ML-r²SCAN+rVV10 gives glassy In0.56Nb0.44O1.94 (remark: a learned potential made the glass) an energy of formation from the elements of -2.4 eV atom⁻¹.
ML-r²SCAN+rVV10 gives amorphous Mg90Ni10 oxide (remark: a learned potential made the glass) an energy of formation from the elements of -2.7 eV atom⁻¹.
ML-DFT (r2SCAN) predicts that melt-quenched amorphous Ni0.63Si0.31Fe0.06 (remark: a learned potential made the glass) has an energy of formation from the elements of -0.4 eV atom⁻¹.
ML-r²SCAN+rVV10 predicts that glassy Si0.41B0.22Zr0.2Al0.17O1.8 (remark: a learned potential made the glass) has an energy of formation from the elements of -3.0 eV atom⁻¹.
ML-r²SCAN+rVV10 gives glassy Sb0.72Te0.2Se0.08 (remark: a learned potential made the glass) an energy of formation from the elements of 0.1 eV atom⁻¹.
ML-r²SCAN+rVV10 gives glassy Al0.48Ta0.44Si0.08O1.98 (remark: a learned potential made the glass) an energy of formation from the elements of -3.1 eV atom⁻¹.
ML-r²SCAN+rVV10 gives glassy Se0.61Ge0.16S0.16As0.07 (remark: a learned potential made the glass) an energy of formation from the elements of -0.1 eV atom⁻¹.
ML-r²SCAN+rVV10 predicts that glassy Si0.39W0.3Zn0.31O1.99 (remark: a learned potential made the glass) has an energy of formation from the elements of -2.4 eV atom⁻¹.